Predictions of a model fitted to DFT.

Calculations on β-Al0.75Ga1.25O3/β-Al1.5Ga0.5O3 on β-Al1.25Ga0.75O3(001) with an ML model of a dielectric-dependent hybrid + spin-orbit coupling (remark: this method failed a lab check) yield a VBO (β-Al0.75Ga1.25O3 relative to β-Al1.5Ga0.5O3) of 0.22 eV.